formula, space group, method, room-temperature resistivity [μΩ·cm]
LaRuTl, P6̄2m, ML-PBEsol + SOC, 122
ScZrW₄, F4̄3m, ML-DFT-r2SCAN, 16.7
Y₅Ni₂ICl₃, Im3̄m, ML-DFT-r2SCAN, 128
TaNb₆V₂Ge₆C₆, P6₃/mmc, ML-DFT-r2SCAN, 44.1
NiPdAl₃, P3m1, ML-DFT-PBEsol, 5.7
AuIn2, Fm-3m, ML-PBEsol + SOC, 7.7
Mn₃PRh₃S, Pnma, ML-DFT-PBEsol, 94
Y2Pd6Sn, P-3m1, ML-DFT-r2SCAN, 20.3
Pd₅GaS, P4/mmm, ML-DFT-r2SCAN, 41.4
CrZrO₄, I4₁md, ML-DFT-r2SCAN, 76
SrZnSi, P63/mmc, ML-DFT-r2SCAN, 69
YB₂, P6/mmm, ML-DFT-r2SCAN, 14.6
ZrAg₂, Fd3̄m, ML-DFT-r2SCAN, 32.7
AgFe₅, P6/mmm, ML-DFT-PBEsol, 10.3
Y₂TaGaW₂, Pnma, ML-DFT-r2SCAN, 70
Ca₈Mg₃TiC₃N₄, P1, ML-DFT-PBEsol, 28.5